ML-r²SCAN with HSE06's shift gives a-Zr17As43P3Se37 (at.%) (remark: a learned potential made the glass; this method failed a lab check) a predicted Tauc band gap of 1.37 eV.

ML-r²SCAN with HSE06's shift predicts that a-Si0.75La0.14Y0.11O1.1N0.52 (remark: a learned potential made the glass; this method failed a lab check) has a predicted Tauc band gap of 5.04 eV.

ML-r²SCAN with HSE06's shift predicts that amorphous Hf56Ta31Ba13 oxide (remark: a learned potential made the glass; this method failed a lab check) has a predicted Tauc band gap of 5.05 eV.

ML-r²SCAN with HSE06's shift gives amorphous Ti74Y26 oxide (remark: a learned potential made the glass; this method failed a lab check) a predicted Tauc band gap of 4.18 eV.

ML-r²SCAN with HSE06's shift predicts that a-Si0.94Ca0.06O1.07N0.58 (remark: a learned potential made the glass; this method failed a lab check) has a predicted Tauc band gap of 5.38 eV.

ML-r²SCAN with HSE06's shift gives amorphous Na38Ba35Al27 oxide (remark: a learned potential made the glass; this method failed a lab check) a predicted Tauc band gap of 4.12 eV.

ML-r²SCAN with HSE06's shift gives a-Ge72Si28 (at.%) (remark: a learned potential made the glass; this method failed a lab check) a predicted Tauc band gap of 0.79 eV.

ML-r²SCAN with HSE06's shift predicts that a-(TiO2)0.817(Ta2O5)0.183 (remark: a learned potential made the glass; this method failed a lab check) has a predicted Tauc band gap of 4.13 eV.